tetragonal BPO₄(100) deposited on B1 LiH(100) by ML-r²SCAN+rVV10 (remark: this method failed a lab check) → work of separation 0.23 J/m²
D019 Ti₃Al(10-10) deposited on tetragonal PrOCl(001) by ML-r²SCAN+rVV10 (remark: this method failed a lab check) → work of separation 0.89 J/m²
tetragonal Mo₂B(211) deposited on hexagonal WC(10-11) by ML-r²SCAN+rVV10 (remark: this method failed a lab check) → work of separation 5.28 J/m²
rhombohedral HgIn(01-12) deposited on orthorhombic ZrSi(001) by ML-r²SCAN+rVV10 (remark: this method failed a lab check) → work of separation 1.75 J/m²
Fm-3m NaCl(110) on Pm-3m TlBr(110), fit 3 by ML-r²SCAN+rVV10 (remark: this method failed a lab check) → work of separation 0.42 J/m²
cubic RuAl(110) deposited on tetragonal TiAl₃(101) by ML-r²SCAN+rVV10 (remark: this method failed a lab check) → work of separation 4.37 J/m²
P213 PtAl(111) on Pnma NiSi(001) by ML-r²SCAN+rVV10 (remark: this method failed a lab check) → work of separation 3.53 J/m²
cubic Pd₁₃Te₃(111) deposited on rhombohedral Y₂C(0001) by ML-r²SCAN+rVV10 (remark: this method failed a lab check) → work of separation 3.68 J/m²
P21/c La2SiO5(10-1) on I-42d CuGaSe2(110), fit 3 by ML-r²SCAN+rVV10 (remark: this method failed a lab check) → work of separation 0.81 J/m²
tetragonal MoO₂(001) deposited on GaBiO₃(10-11) [R-3c] by ML-r²SCAN+rVV10 (remark: this method failed a lab check) → work of separation 1.58 J/m²
orthorhombic CuTe(001) deposited on TaN(10-11) [P-62m] by ML-r²SCAN+rVV10 (remark: this method failed a lab check) → work of separation 0.99 J/m²
tetragonal Zr₃GeO₈(001) deposited on hexagonal AlN(10-10) by ML-r²SCAN+rVV10 (remark: this method failed a lab check) → work of separation 2.36 J/m²
P-31c Ti3O(10-10) on I-42m Cu2CdSiTe4(103) by ML-r²SCAN+rVV10 (remark: this method failed a lab check) → work of separation 2.49 J/m²
orthorhombic BaCu₂S₂(100) deposited on cubic LaTe(100) by ML-r²SCAN+rVV10 (remark: this method failed a lab check) → work of separation 1.57 J/m²
rhombohedral Bi(01-12) deposited on tetragonal CuGaS₂(110) by ML-r²SCAN+rVV10 (remark: this method failed a lab check) → work of separation 0.44 J/m²
hexagonal MoS₂(0001) deposited on trigonal Te(10-10) by ML-r²SCAN+rVV10 (remark: this method failed a lab check) → work of separation 0.26 J/m²
orthorhombic Pb₂OClF(010) deposited on hexagonal YSi₂(10-10) by ML-r²SCAN+rVV10 (remark: this method failed a lab check) → work of separation 0.45 J/m²
face-centered cubic Pt(111) deposited on orthorhombic LaLuO₃(100) by ML-r²SCAN+rVV10 (remark: this method failed a lab check) → work of separation 1.76 J/m²
R-3m RbLaO2(0001) on F-43m InP(110) by ML-r²SCAN+rVV10 (remark: this method failed a lab check) → work of separation 0.25 J/m²
hexagonal Hf₅Al₃N(0001) deposited on trigonal MgO₂H₂(0001) by ML-r²SCAN+rVV10 (remark: this method failed a lab check) → work of separation 0.92 J/m²
hexagonal Mg(0001) deposited on trigonal SiO₂(10-10) by ML-r²SCAN+rVV10 (remark: this method failed a lab check) → work of separation 2.29 J/m²
rhombohedral B₁₃C₂(01-15) deposited on ε-ZnO₂H₂(001), coincidence cell 2 by ML-r²SCAN+rVV10 (remark: this method failed a lab check) → work of separation 2.70 J/m²
tetragonal Ba₂ZnN₂(110) deposited on t-HfO₂(100) by ML-r²SCAN+rVV10 (remark: this method failed a lab check) → work of separation 1.59 J/m²
Pm-3m VIr3(110) on F-43m YNiSb(110) by ML-r²SCAN+rVV10 (remark: this method failed a lab check) → work of separation 3.64 J/m²